Properties predicted by machine learning for real and hypothetical materials (not calculations).

ML-HSE06 + spin-orbit coupling gives the In0.625Al0.375As0.75P0.25/Al0.5In0.5As heterojunction on InP(110) (remark: this method failed a lab check) a valence band offset Ev(In0.625Al0.375As0.75P0.25) − Ev(In0.5Al0.5As) of 0.0 eV.
ML-HSE06 + spin-orbit coupling gives the Al0.6875Ga0.3125As0.1875Sb0.8125/GaSb0.875As0.125 heterojunction on InAs(001) (remark: this method failed a lab check) a valence band offset Ev(Al0.6875Ga0.3125As0.1875Sb0.8125) − Ev(GaAs0.125Sb0.875) of -0.3 eV.
ML-HSE06 + spin-orbit coupling predicts that the InP/AlP0.8125Sb0.1875 heterojunction on InAs(001) (remark: this method failed a lab check) has a valence band offset Ev(InP) − Ev(AlSb0.1875P0.8125) of -0.2 eV.
ML-HSE06 + spin-orbit coupling predicts that ZnS0.3125Se0.5Te0.1875/Ge on Si0.65625Ge0.34375(001) (remark: this method failed a lab check) has a valence band offset Ev(ZnS0.3125Se0.5Te0.1875) − Ev(Ge) of -1.3 eV.
ML-HSE06 + spin-orbit coupling gives the Ge0.46875Si0.53125/Ge0.71875Si0.28125 heterojunction on Si0.03Ge0.97(001) (remark: this method failed a lab check) a valence band offset Ev(Si0.53125Ge0.46875) − Ev(Si0.28125Ge0.71875) of -0.1 eV.
ML-HSE06 + spin-orbit coupling predicts that the Zn0.75Hg0.25S/Cd0.6875Mg0.3125S0.125Se0.875 heterojunction on In0.6875Ga0.3125As(001) (remark: this method failed a lab check) has a valence band offset Ev(Hg0.25Zn0.75S) − Ev(Cd0.6875Mg0.3125S0.125Se0.875) of 0.2 eV.
ML-HSE06 + spin-orbit coupling gives the GaSb0.3125As0.6875/In0.1875Ga0.8125P0.125Sb0.875 heterojunction on InAs0.025P0.975(110) (remark: this method failed a lab check) a valence band offset Ev(GaAs0.6875Sb0.3125) − Ev(In0.1875Ga0.8125P0.125Sb0.875) of -0.5 eV.
ML-HSE06 + spin-orbit coupling predicts that the Ga0.5In0.5As/In0.875Ga0.125As0.875Sb0.125 heterojunction on InP(001) (remark: this method failed a lab check) has a valence band offset Ev(In0.5Ga0.5As) − Ev(In0.875Ga0.125As0.875Sb0.125) of -0.3 eV.